ML estimates

When a Co(Sb) center in SbO5As (P4/n) (growth conditions giving the lowest defect formation energy) is calculated with ML-r²SCAN+rVV10 with HSE06 band edges (remark: further charges may be stable), the ΔEf(q = 0) with the Fermi energy at the VBM is 3.2 eV.